Estimates, from a fitted model

# ML-estimated room-temperature thermal conductivity [W/(m K)]; ML-estimated Debye temperature [K]
FeLaSe2S (P4/nmm): 1.38 237
LiY0.22Lu0.78F4: 3.79 369
ordered K0.5Li1.5Se: 3.33 313
EuKO2 (R-3m): 4.22 335
Li2YScF8: 4.31 451